Estimates, from a fitted model

# ML-estimated melting point [kelvin]
Ba₃FeN₃ = 1200
Zr2Mg = 1400
Cl₁₅Cs₆In₂Tb = 910
GeYb = 1500
BaCu₂FeO₄ = 1400
EuO₃Pt = 1800
CrW2 = 2900
Ta6Ag = 2200
IrS = 1700
BeLa₂ [I4/mcm] = 1100
Pr₂₆Ru₈Zn₉ = 970
Cu₂MnSi [Fm3̄m] = 1200
F₂La₂Sn = 1600
Er₀.₀₀₂Mo₀.₉₉₈ = 2900
Ce0.95Ho0.05O1.9 = 2800
Cl₄N₄Rh = 370